formula & space group & case & functional & remark & result \\
\hline
RbH2AsO4 & Fdd2 & - & ML-DFT-r2SCAN & - & m$_e$* 0.52 m₀ \\
CaSi contact to 3C-SiC (100) & - & - & ML-DFT-r2SCAN & - & interfacial energy per unit area (γ$_{int}$) 1.77 J/m2 \\
GdSc$_2$InO$_6$ & P1, triclinic & - & ML-r2SCANh & - & static ε$_r$ 16.8 \\
LaPO$_4$ & Cmcm, orthorhombic & temp. 300 K & ML-DFT-r2SCAN & - & k$_L$ (no isotope scattering) 3.8 W/mK \\
AlAs$_{0.375}$P$_{0.625}$/Al$_{0.25}$Ga$_{0.75}$P heterojunction, coherently strained to (001)-oriented InP & - & - & ML-HSE06 + spin-orbit coupling & this method failed a lab check & CBM of the second layer relative to the first layer 0.03 eV \\
Ba$_2$FeTaO$_6$ & C2/m, monoclinic & $\mathrm{Ta_{Fe}}$ & ML-DFT-HSE06 & further charges may be stable & (0/−1) acceptor level above the valence band 3.52 eV \\
K$_3$Tm$_4$Ag$_{18}$Pd$_{27}$S$_9$ & P2, monoclinic & (101) surface plane & ML-BEEF-vdW, on RPBE's structures & - & S adsorption energy (BEEF-vdW) -1.44 eV \\
ScZn & Pbam, orthorhombic & - & ML-DFT-r2SCAN & - & Drude plasma energy ħΩ_p 3.96 eV \\
Ba$_3$MgCd$_4$P$_4$F$_4$ & P2$_1$, monoclinic & - & ML-DFT-r2SCAN & - & static ε$_r$ 16.2 \\
ScMo & P4/nmm & (001) surface & ML-DFT-r2SCAN & - & surface formation energy 0.81 J/m2 \\
Li$_2$Cd$_3$Ge$_3$Pd$_4$Se$_{12}$ & P$\bar{1}$, triclinic & - & ML-r2SCAN+rVV10 & - & hole mass 1.80 m₀ \\
ThNiZn & P4/nmm, tetragonal & - & ML-DFT-r2SCAN & - & estimated energy gap 0.00 eV \\
Y2Zr2InPtSe5 & P2/m & - & ML-DFT-HSE06 & - & estimated energy gap 0.00 eV \\
ThLa6I10 & P-1 & - & ML-r2SCAN+rVV10 & - & estimated energy gap 0.00 eV \\
two-layer PdPS slab & - & - & ML-r2SCAN+rVV10 & this method failed a lab check & work of separation 0.440 J/m2 \\
a-Zn$_{0.47}$Si$_{0.43}$Ta$_{0.1}$O$_{1.58}$ & - & - & ML-r2SCAN+rVV10 & a learned potential made the glass & mass density ρ$_m$ 4.33 g cm⁻³ \\